Estimated by a model fitted to DFT

## film of Pm3̄n Mo₃Si(100) on P4₂/mnm TaO₂(100)
ML-r2SCAN+rVV10 results
W_sep: 2.6 J m⁻²